Crystal	Symmetry	Case	Method	Migration barrier [eV]
Be4TeSe3	P-43m	Be vacancy migration, ion charge: 2, path: the easiest	ML-r2SCAN+rVV10 on a learned potential's paths	1.43